Rough figures, taken from calculations and perturbed at random.

Method: approximate r2SCAN+rVV10; property: unrelaxed work of separation; structure: 1L-α-In2Se3 (octahedral In down) in contact with Ru(10-10) (remark: the sheet didn't stay whole); value: about 3.9 J/m².
For 1L-GeSe in contact with PtTe2, we find the approximate r2SCAN+rVV10 unrelaxed work of separation to be 0.7 J/m².
The approximate r²SCAN functional places the unrelaxed work of separation for the interface between crystalline NbZrN2 and a-Al2O3, with 2 interfacial O atoms per nm² (remark: a learned potential made the glass) at 3.82 J/m².
The approximate r²SCAN value of the unrelaxed work of separation for crystalline MoTiC2 on amorphous Al2O3 with 7 O/nm² between them (remark: a learned potential made the glass) is about 2.11 J/m².
The unrelaxed work of separation obtained with approximate r²SCAN for the interface between crystalline Ir3Al and a-HfSiO4 (remark: a learned potential made the glass) is 1.66 J/m².
